Estimated by a model fitted to DFT

Q: What does surrogate r2SCAN+rVV10 give for Ir(111) on ZrN(001) (rock salt type) (remark: this method has passed no lab check, and failed one on pairs that react)?
A: The work of separation is 3.76 J/m².

Q: What does surrogate r2SCAN+rVV10 give for orthorhombic Pd2B(010) grown on zircon-type TaBO4(110) (remark: this method failed a lab check: work of separation)?
A: The work of separation is 0.92 J/m².

Task: estimate the surrogate r2SCAN+rVV10 result for cubic BaSnO3(110) grown on tetragonal AlInAs2(112) [zincblende (110)].
Answer: work of separation 1.63 J/m²

Task: estimate the surrogate r2SCAN+rVV10 result for Pm-3m NbRh3(100) on I41/amd Mo2N(001).
Answer: work of separation 4.1 J/m²

Task: estimate the surrogate r2SCAN+rVV10 result for hexagonal YSi2(11-20) grown on TaN(10-10) (P-6m2).
Answer: work of separation 1.51 J/m²

Q: What does surrogate r2SCAN+rVV10 give for C2/m Ni3Sn4(001) on Fd-3m Fe3O4(100)?
A: The work of separation is 1.61 J/m².

Q: What does surrogate r2SCAN+rVV10 give for hexagonal Ta2GaC(0001) grown on hexagonal YSF(0001) (remark: this method failed a lab check: work of separation)?
A: The work of separation is 1.24 J/m².

Task: estimate the surrogate r2SCAN+rVV10 result for rhombohedral RbSmO2(10-14) grown on orthorhombic YAlO3(001).
Answer: work of separation 1 J/m²

Task: estimate the surrogate r2SCAN+rVV10 result for hexagonal Hf(0001) grown on tetragonal Ni3P(101).
Answer: work of separation 4.71 J/m²

Q: What does surrogate r2SCAN+rVV10 give for hexagonal VB2(10-12) grown on tetragonal NbP(001)?
A: The work of separation is 4.23 J/m².

Task: estimate the surrogate r2SCAN+rVV10 result for C2/c NdNbO4(22-1) on P-1 Bi4O7(010).
Answer: work of separation 0.77 J/m²

Q: What does surrogate r2SCAN+rVV10 give for tetragonal CoSn2(101) grown on hexagonal Nb5N6(10-10)?
A: The work of separation is 2.5 J/m².

Task: estimate the surrogate r2SCAN+rVV10 result for CsCl-type YAg(100) grown on rhombohedral Bi4Se3(0001).
Answer: work of separation 3.3 J/m²

Q: What does surrogate r2SCAN+rVV10 give for tetragonal ZrSiSe(001) grown on cubic C(111) (remark: this method failed a lab check: work of separation)?
A: The work of separation is 1.73 J/m².

Q: What does surrogate r2SCAN+rVV10 give for hexagonal BaAg5(0001) grown on cubic BaMoO3(111)?
A: The work of separation is 2.06 J/m².

Q: What does surrogate r2SCAN+rVV10 give for hexagonal MoN(10-11) grown on hexagonal MnAs(10-10)?
A: The work of separation is 1.91 J/m².

Task: estimate the surrogate r2SCAN+rVV10 result for orthorhombic BaPd(010) grown on anti-ThCr2Si2-type Gd2BiO2(101).
Answer: work of separation 1.04 J/m²

Task: estimate the surrogate r2SCAN+rVV10 result for Fm-3m RbF(100) on R-3m NaN3(01-12).
Answer: work of separation 0.26 J/m²

Q: What does surrogate r2SCAN+rVV10 give for hexagonal Zr5Si3(10-10) grown on hexagonal YSi2(10-10)?
A: The work of separation is 3.32 J/m².

Q: What does surrogate r2SCAN+rVV10 give for rhombohedral HgIn(10-14) grown on cubic Cs2SnCl6(111) (remark: this method failed a lab check: work of separation)?
A: The work of separation is 0.25 J/m².

Q: What does surrogate r2SCAN+rVV10 give for A-Nd2O3(0001) grown on cubic ZnS(111)B?
A: The work of separation is 0.73 J/m².

Task: estimate the surrogate r2SCAN+rVV10 result for 3C-Ag(110) grown on cubic CoGa(110).
Answer: work of separation 2.54 J/m²

Q: What does surrogate r2SCAN+rVV10 give for P63/mmc Re(10-11) on Pn-3m Cu2O(111) (remark: this method failed a lab check: work of separation)?
A: The work of separation is 3.11 J/m².

Q: What does surrogate r2SCAN+rVV10 give for F-43m NiMnSb(111) on Pm-3n Mo3Si(111)?
A: The work of separation is 4.45 J/m².

Q: What does surrogate r2SCAN+rVV10 give for orthorhombic inverse perovskite Sr3SiO(010) grown on monoclinic ScTaO4(010)?
A: The work of separation is 1.36 J/m².

Task: estimate the surrogate r2SCAN+rVV10 result for face-centered cubic Pt(110) grown on hexagonal WN(10-12).
Answer: work of separation 5.83 J/m²

Task: estimate the surrogate r2SCAN+rVV10 result for tetragonal Ni3P(110) grown on cubic TiIr3(110).
Answer: work of separation 3.7 J/m²

Q: What does surrogate r2SCAN+rVV10 give for orthorhombic Pd3Te2(021) grown on tetragonal TaRu(111)?
A: The work of separation is 3.52 J/m².

Task: estimate the surrogate r2SCAN+rVV10 result for fcc Cu(111) grown on rhombohedral RbTmO2(0001) (remark: this method failed a lab check: work of separation).
Answer: work of separation 0.42 J/m²

Task: estimate the surrogate r2SCAN+rVV10 result for Cu(001) on LiTaO3(11−20) (lithium niobate structure) (remark: this method failed a lab check: a work of adhesion's change between two substrates).
Answer: work of separation 0.97 J/m²

Q: What does surrogate r2SCAN+rVV10 give for hexagonal NiSb(10-10) grown on tetragonal BaO2(001) (remark: this method failed a lab check: work of separation)?
A: The work of separation is 0.38 J/m².

Task: estimate the surrogate r2SCAN+rVV10 result for t-ZrO2(100) grown on rhombohedral perovskite PrAlO3(01-12).
Answer: work of separation 1.87 J/m²